A fitted model's guesses for materials that may not exist (not calculations).

crystal	symmetry	system	theory	result
Sn7GeSe16	R-3m	(0001) surface	ML-r2SCAN meta-GGA	r²SCAN adsorption energy of CO -0.24 eV
SnCdAs$_{2}$	I$\bar{4}$2d, no. 122	(101) slab	an ML model of the study of adsorption in HSE06+D4 (starting from r²SCAN's structures)	adsorption energy E$_{ads}$ of CO calculated using HSE06 with the D4 dispersion correction -0.42 eV
SnAlMgRe	F$\bar{4}$3m, no. 216	(111) slab	ML-RPBE	adsorption energy of CO calculated with the RPBE functional -1.68 eV
C$_{12}$H$_{12}$FeO$_{6}$	P1, no. 1	(1$\bar{2}$1) slab	ML-BEEF-vdW, on RPBE's structures	BEEF-vdW hydrogen adsorption energy E$_{ads}$ 0.25 eV
CsCrO2	P63/mcm	(11-23) surface	ML-BEEF-vdW, on RPBE's structures	BEEF-vdW hydrogen adsorption energy E$_{ads}$ -0.13 eV
InTiCo$_{2}$	Fm$\bar{3}$m, no. 225	(110) slab	ML-r2SCAN meta-GGA	DFT-r2SCAN adsorption energy of atomic oxygen -1.82 eV
Pt$_{2}$ZrSi	Pnma, no. 62	(210) slab	an ML model of the study of adsorption in HSE06+D4 (starting from r²SCAN's structures)	HSE06-D4 E$_{ad}$ of H -0.64 eV
Mg5PdPt5Zn	Imm2	(132) surface	ML-RPBE	energy of hydrogen adsorption with the revised Perdew–Burke–Ernzerhof (RPBE) functional -0.51 eV
Ba2CdP2	Ibam	(010) surface	an ML model of the study of adsorption in HSE06 (starting from r²SCAN's structures)	E$_{ads}$ of CO (HSE06) -0.34 eV
MgIrO4	P21/c	(120) surface	ML-BEEF-vdW, on RPBE's structures	BEEF-vdW hydrogen adsorption energy E$_{ads}$ -1.81 eV
ScTi5C4N2	P-3m1	(10-14) surface	ML-RPBE	energy of nitrogen adsorption with the revised Perdew–Burke–Ernzerhof (RPBE) functional -0.01 eV
Pt2Rh2In	P4/mbm	(201) surface	ML-RPBE	energy of nitrogen adsorption with the revised Perdew–Burke–Ernzerhof (RPBE) functional 0.09 eV
Rh$_{5}$CoFe$_{4}$	P4/mmm, no. 123	(105) slab	ML-RPBE	adsorption energy of COOH calculated with the RPBE functional -0.75 eV
Ni4Co5	I4/mmm	(114) surface	ML-r2SCAN meta-GGA	DFT-r2SCAN adsorption energy of atomic oxygen -0.32 eV
Cr$_{4}$Fe$_{3}$Ge	P4/mmm, no. 123	(100) slab	ML-r2SCAN meta-GGA	r²SCAN adsorption energy of H$_{2}$O -0.73 eV
AcTmZn$_{3}$Si$_{3}$Rh	Amm2, no. 38	(100) slab	ML-BEEF-vdW, on RPBE's structures	BEEF-vdW hydrogen adsorption energy E$_{ads}$ -0.41 eV